These calculated values have been blurred a little, so none is exact.

Within approximate HSE06, the E_b for neutral pair from neutral constituents (positive = bound) for C on O's site next to La on Hf's site in HfZrO4 (Pc, an ordered alloy) comes to 3.56 eV.
In this work, the E_b for neutral pair from neutral constituents (positive = bound) for F on O's site next to a vacancy of O in Si2N2O (Cmc21) (remark: the host may rearrange around F_O(0)) at the approximate HSE06 level is about -0.46 eV.
If you need the E_b for neutral pair from neutral constituents (positive = bound) for the (Cl_S + Cl_S) complex in tungstenite (WS2) (P63/mmc), approximate HSE06 gives about 0.33 eV.
With exchange and correlation described by approximate HSE06, the E_b for neutral pair from neutral constituents (positive = bound) for the (F_O + H_i) complex in alpha-quartz SiO2 (remark: the host may rearrange around F_O(0)) is about 4.3 eV.
Within the approximate HSE06 approximation, the E_b for neutral pair from neutral constituents (positive = bound) for Be on Al's site next to Ge on Al's site in wurtzite AlN (P63mc) takes the value about 4.82 eV.
According to approximate HSE06, the E_b for neutral pair from neutral constituents (positive = bound) for the (N_O + V_O) complex in alpha-quartz GeO2 (P3121) (remark: N_O–v_O(0) has rearranged away from the named sites) equals 1.4 eV.
